Machine-learning estimates, not calculations

Within ML-HSE06, a substitutional P impurity at the Hf site complexed with the Li interstitial in monoclinic HfO2 (remark: shallow levels aren't counted) is found to have a transition level ε(0/2-) measured from the VBM of 4.6 eV. A substitutional Ag impurity at the Ti site complexed with a substitutional Be impurity at the Ti site in anatase O2Ti was studied in ML-estimated HSE06 (remark: shallow levels aren't counted), where its transition level ε(+/0) measured from the VBM equals 0.79 eV.